Estimated by a model fitted to DFT

1. orthorhombic CuSe$_2$ (010)/orthorhombic Cr$_3$C$_2$ (001) junction: ML-estimated r2SCAN+rVV10 work of separation (WoS) 2.86 J m-2
2. cubic Cu$_3$Au (100)/tetragonal Cu$_2$WS$_4$ (001) junction: ML-estimated r2SCAN+rVV10 (remark: this method failed a lab check: work of separation) work of separation (WoS) 1.17 J m-2
3. P-6m2 MoC(10-10) on Pm-3m HoHg(100): ML-estimated r2SCAN+rVV10 work of separation (WoS) 3.88 J m-2
4. tetragonal TiAl$_3$ (001)/tetragonal AlInP$_2$ (100) [zincblende (110)] junction: ML-estimated r2SCAN+rVV10 (remark: this method failed a lab check: work of separation) work of separation (WoS) 2.11 J m-2